Estimated by a model fitted to DFT

formula & theory & remark & result \\
\hline
perovskite gadolinium scandate (100)/orthorhombic lanthanum gallate (001) stack & ML-r2SCAN+rVV10 & - & interface separation energy 2.94 J m-2 \\
palladium(111)/zirconium nitride (001) & ML-r2SCAN+rVV10 & this method has passed no lab check, and failed one on pairs that react & work of interfacial separation per unit area 3.63 J m-2 \\